Estimates, from a fitted model

# ML-estimated band-gap energy [eV]; ML-estimated formation enthalpy [eV/atom]; ML-estimated Debye temperature θ_D [K]; ML-estimated high-frequency permittivity; ML-estimated point of fusion [kelvin]
PbTe₀.₆Se₀.₃₅S₀.₀₄₆O₀.₀₀₄ (Fm-3m, #225) = 0.29 -0.41 166 26 1174
Cd₀.₉₅Mn₀.₀₅S (cadmium manganese sulfide) = 2.57 -0.78 215 5.4 1547
EuMn2Bi2 = 0.16 -0.41 174 14 1185
GeS₀.₂Se₀.₈ = 1.25 -0.29 229 13 863
Pr2Mo3O12 = 3.58 -2.61 313 3.8 1396
AgInBr₄ (silver indium bromide) = 3.34 -0.87 118 3.6 558
RbAsS₂ = 2.41 -0.74 165 4.4 698
ErH₆As₃O₁₂ = 5.21 -1.62 351 2.7 805